monolayer MoSSe (Se side down) on MoSi2(110) | ML-r2SCAN+rVV10 | unrelaxed W_sep 0.77 J/m^2